Machine-learning estimates, not calculations

According to ML-predicted HSE06, one Co atom in an interstitial position and a single Mn atom replacing Hf side by side in monoclinic HfO2 (remark: shallow levels aren't counted) has a transition level above valence band (0/-1) of 3.34 eV.